All results below come from a machine-learned surrogate that estimates what the named method would give; none is a calculation or measurement. Some random noise has been added.

The entry for the Sb(0001)/LaPO4(010) (monazite structure) junction incorporating an amount of Al equivalent to 1 ML (remark: not checked against measurements) records the surrogate r2SCAN relaxed film-substrate work of separation as 0.1 J/m2.
According to surrogate HSE06, the binding energy of the added interstitial for interstitial Cr added to a monovacancy with two P substituted in its first shell in germanium (remark: all defects neutral) equals 3.4 eV.
For the pair stabilization energy (energy saved by combining two neutral defects into a neutral complex) of a single Si vacancy with one Ti atom in place of a host Si atom as its nearest neighbour in Si2N2O, surrogate HSE06 yields about 3.08 eV.
With surrogate r2SCAN+rVV10, the relaxed film-substrate work of separation for the Ir(001)/rock salt-type VN(110) boundary decorated with 11.3 N atoms per square nanometre (remark: this method has passed no lab check, and failed one on pairs that react) is 2.9 J/m2.
Applied to Ti2Ga3 (relaxed from COD 1522704) on Ge(111) with Se on the Ge sublattice at the interface (remark: an idealized interface), surrogate r2SCAN gives the segregation energy per dopant atom as about -2.1 eV.
With the surrogate r2SCAN functional, the segregation energy (negative when the best interface site is more stable than a site inside the semiconductor) for interstitial Pd at the interface that Ge(110) forms with IrGe (MnP type) (remark: an idealized interface) works out to -2.1 eV.
Surrogate HSE06 predicts the incremental interstitial binding energy for the vacancy-dopant cluster Sb2V in Si (Fd-3m) after capturing an extra Hf atom between lattice sites (remark: all defects neutral) to be about 3.01 eV.
The segregation energy (energy change on moving the dopant from inside the semiconductor to its most stable interface site) for the B-on-Si substitution where Pt2Ge meets Si(111) (remark: an idealized interface), according to surrogate r2SCAN, is -0.14 eV.
For the pair binding energy (neutral charge states, negative if unbound) for Zn at an interstitial site and Sn substituting for Si side by side in SiGe (F-43m), the surrogate HSE06 value is about 0.3 eV.
With the surrogate HSE06 functional, the neutral binding energy (referenced to the two isolated neutral defects, positive if pairing is favoured) for the first-neighbour pair formed by W on the Ge sublattice and Ru substituting for Si in SiGe (F-43m) works out to 1.33 eV.
When a dopant-vacancy complex of composition NBi3V in Ge (Fd-3m) is treated with surrogate HSE06, the total complex binding energy (summed formation energies of the neutral constituents minus that of the neutral cluster) is 6.2 eV.
In the case of Cu(111) bonded to LiNbO3(11-20) (lithium niobate structure) with 2.4 atoms/nm² of C in between (remark: not checked against measurements), the interfacial work of separation (both surfaces relaxed, impurity retained by the one that binds it more strongly) from surrogate r2SCAN is 0.83 J/m2.
As for a single Ru interstitial as a nearest neighbour of one Mn atom in an interstitial position in SiGe, the defect binding energy (pair and separate parts all uncharged, positive means bound) with surrogate HSE06 comes out at 1.05 eV.
The surrogate HSE06 prediction for the neutral-pair binding energy (positive when the pair is more stable than its separate neutral parts) of SiGe, ordered as zinc blende (the real alloy is random) containing Ba occupying one Si site and a single H interstitial as nearest neighbours is 1.99 eV.
Next is Hf occupying one Ge site directly beside Au substituting for Ge in SiGe, ordered as zinc blende (the real alloy is random), where surrogate HSE06 puts the pair binding energy (neutral charge states, negative if unbound) at 0.3 eV.
For substitutional Zn on the Ga site directly beside a single F interstitial in GaN, the surrogate HSE06 neutral binding energy (referenced to the two isolated neutral defects, positive if pairing is favoured) is 1.0 eV.
